Predictions of a model fitted to DFT for possibly hypothetical materials.

Pb (111)/ML MoSi$_2$N$_4$ by ML-r2SCAN+rVV10 with HSE06 band edges (remark: this method failed a lab check) -> electron barrier 0.11 eV
trigonal MgO$_6$OsSr (P312), germanium-for-magnesium substitution by ML-DFT-HSE06 (remark: further charges may be stable) -> transition level above valence band (+1/0) 2.27 eV
amorphous Zr$_{26.7}$Ti$_{4.3}$Ta$_2$O$_{67}$ by ML-r2SCAN+rVV10 (remark: a learned potential made the glass) -> Young's modulus 136 GPa
Ca3CrO6 (R-3) by ML-DFT-r2SCAN -> predicted band gap 0.94 eV